Source of all values: a machine-learned model estimating the named method's output, not calculations or measurements. Some random noise has been added.

Estimated HSE06 puts the binding energy Eb (neutral pair from neutral constituents, positive if bound) for a vacancy of Ca next to As on Ca's site in CaF2 (Fm-3m) at about 5.9 eV.
In estimated HSE06, the binding energy of the complex for neutral pair from neutral constituents (energy released on pairing) associated with the complex formed by Na at an interstitial site and Pd at an interstitial site in BN (boron nitride) (F-43m, No. 216) is about 3.9 eV.
In the case of the fluorine-hydrogen pair (Fᵢ–H_F) in fluorite calcium difluoride, the binding energy Eb (neutral defects, energy cost of separating the pair) from estimated HSE06 is 3.7 eV.
With estimated HSE06, the association energy for neutral defects (energy released on pairing) for C on Ti's site next to vanadium on Ti's site in anatase TiO2 (I41/amd) is 1.2 eV.
